Approximate values from a learned model for possibly hypothetical materials:

ML-GGA-PBEsol gives a (101)-oriented surface of MgTl2 (space group I4/mmm) a surface energy σ of 0.50 J/m².
ML-HSE predicts that a (100)-oriented surface of O12Si5Zn2 (space group P21) (from the bulk band edges) has an ionization potential of 8.30 eV.